In place of calculations or measurements, all entries below give a machine-learned model's estimate of what the named method would yield. Some random noise has been added.

We report the estimated HSE06 pair stabilization energy (energy saved by combining two neutral defects into a neutral complex) for one Mo atom in place of a host Ga atom next to an extra Hf atom between lattice sites in zinc-blende GaP as about 1.7 eV.
The estimated HSE06 functional places the pair binding energy (neutral charge states, negative if unbound) for a complex of the Fe_Zn substitutional defect and the Ti interstitial at nearest-neighbour separation in zinc-blende ZnS at 3.2 eV.
For the association energy (energy released on pairing, with all species neutral) of anatase TiO2 with substitutional Sr on the Ti site sitting right next to one Zn atom in an interstitial position, estimated HSE06 yields 4.5 eV.
Method: estimated HSE06; property: pair binding strength (energy by which the neutral pair lies below its separate neutral constituents); structure: the first-neighbour pair formed by an extra Ru atom between lattice sites and interstitial Zn in In2O3; value: 0.1 eV.
The short answer is that the estimated HSE06 neutral-pair binding energy for the nearest-neighbour pair of a single Mg atom replacing In and an empty In lattice site in InGaAs2 is 0.3 eV.
The estimated HSE06 data give the pair dissociation energy (energy needed to split the neutral pair into isolated neutral defects) for Re at a site normally held by Hf in the first coordination shell of F at a site normally held by O in monoclinic HfO2 as 4.2 eV.
Entry for the Ni_Ga substitutional defect adjacent to the H_As substitutional defect in zinc-blende GaAs: estimated HSE06 neutral-pair binding energy (positive when the pair is more stable than its separate neutral parts) = 0.8 eV.
Our estimated HSE06 estimate of the pair binding strength (energy by which the neutral pair lies below its separate neutral constituents) for Au on the In sublattice with N at a site normally held by O as its nearest neighbour in crystalline InGaZnO4, with Ga and Zn ordered in rows is 1.24 eV.
Property: neutral-state binding energy; system: substitutional H on the O site in the first coordination shell of the Ti vacancy in tetragonal SrTiO3; estimated HSE06 value: 3.2 eV.
[estimated HSE06] The defect-pair binding energy for a complex of the Ti interstitial and Sb at a site normally held by In at nearest-neighbour separation in InP (remark: all defects neutral) is about 0.5 eV.
Density functional theory with estimated HSE06 puts the binding energy (cost of moving the two defects far apart, all species neutral) for Re at a site normally held by W with the Ti-on-W substitution as its nearest neighbour in monolayer WSe2 at 1.0 eV.
For the Mn_i defect and Hf at an interstitial site on neighbouring sites in La2O3, the binding energy (drop in energy from two distant neutral defects to one neutral pair) expected from estimated HSE06 is about 1.04 eV.
According to estimated HSE06, the binding energy (cost of moving the two defects far apart, all species neutral) for bulk hexagonal BN with the Al_i defect sitting right next to the N_i defect equals about 4.4 eV.
Estimated pair binding energy (energy of the isolated neutral defects minus that of the neutral pair) for rutile TiO2 with substitutional Sb on the Ti site sitting right next to an extra Ti atom between lattice sites (estimated HSE06): -0.6 eV.
Next is the 1NN complex of a single Ge vacancy with Cl occupying one O site in rutile GeO2 (remark: all defects neutral), where estimated HSE06 puts the binding energy at 5.6 eV.
Modelling one Co atom in an interstitial position adjacent to Ag occupying one In site in In2O3 (Ia-3) with estimated HSE06, one finds that the binding energy (drop in energy from two distant neutral defects to one neutral pair) is 3.15 eV.
